Calculated results with some random noise added

* SiC (space group F-43m), Co migration by the interstitial mechanism, 3C, charge +1, unpaired electrons: 2: approximate HSE06 barrier to long-range migration in three dimensions 2.51 eV
* fluorite-type calcium difluoride, N$_{i}$ diffusion, 1+ charge state, unpaired electrons: 2: approximate r²SCAN barrier to long-range migration in three dimensions 0.47 eV
* ordered zinc-blende SiGe, K$_{i}$ diffusion, 1+ charge state: approximate r²SCAN barrier to long-range migration in three dimensions 2.26 eV
* ordered crystalline indium gallium zinc oxide, Au$_{i}$ diffusion, 1+ charge state: approximate r²SCAN (remark: r2SCAN's barrier changed by +0.31 eV from the smaller supercell to the larger, so it may not be converged in the cell's size) migration energy along [0 1 0] 0.52 eV
* zinc-blende ZnTe, Cl$_{i}$ diffusion, 1- charge state: approximate HSE06 barrier to long-range migration in three dimensions 1.17 eV
* WSe2 (space group P63/mmc), Pd migration by the interstitial mechanism, bulk 2H, charge 0: approximate r²SCAN E$_m$ in the (0 0 1) plane 0.64 eV
* wurtzite aluminium nitride, Ar$_{i}$ diffusion, neutral charge state: approximate HSE06 (remark: r2SCAN's barrier changed by +0.46 eV from the smaller supercell to the larger, so it may not be converged in the cell's size) E$_m$ in the (0 0 1) plane 1.36 eV
* Ir (space group Fm-3m), Cr migration by the vacancy mechanism, fcc, on Ir's site, paired with a vacancy of Ir: approximate r²SCAN barrier to long-range migration in three dimensions 2.56 eV
* tetragonal zirconium(IV) oxide, diffusion of the F$_{O}$-V$_{O}$ complex, 1+ charge state: approximate r²SCAN (remark: At the highest saddle the closed shell isn't the lowest electronic state) E$_m$ in the (0 0 1) plane 1.46 eV
* zircon-type ZrSiO$_4$, C$_{i}$ diffusion, 4+ charge state: approximate HSE06 migration energy along [0 0 1] 2.04 eV